Estimates, from a fitted model

For each compound: ML-estimated linear thermal expansion coefficient [ppm/K]; ML-estimated Young's modulus [GPa]
CeFeCoNi 11 80
LiSc(ClO<sub>3</sub>)<sub>4</sub> 35 32
Yb15PrAu11 19 50
CaCu<sub>3</sub>Ti<sub>3.64</sub>Fe<sub>0.36</sub>O<sub>12</sub> 9 260
Na<sub>0.98</sub>Fe<sub>0.3</sub>Co<sub>0.7</sub>O<sub>2</sub> 11 190
MgSn 24 43
germanous oxide 16 74
CsTaH<sub>2</sub>O<sub>4</sub> 20 42
Cs<sub>2</sub>Sn<sub>2</sub>S<sub>3</sub> 24 23
BaLi<sub>0.95</sub>Rb<sub>0.05</sub>F<sub>2.8</sub>O<sub>0.1</sub> 28 100
monoclinic Ga<sub>3</sub>As<sub>0.9</sub>P<sub>0.1</sub>Se<sub>3</sub> (Cm) 9 67
In<sub>2</sub>BiSb 9 44
Na<sub>3</sub>Ca<sub>2</sub>B<sub>5</sub>O<sub>11</sub> 15 78
Ti3SnO8 6.9 270
Zn<sub>0.31</sub>Co<sub>0.69</sub>O 12 160
YbFe<sub>13</sub> 11 180